Formula, Functional, Remark, Young's modulus E [GPa]
"amorphous aluminum-hydrogen (54 at.% Al and 46 at.% H, ρ = 2.042 g/cm³)", ML-r2SCAN+rVV10, a learned potential made the glass, 86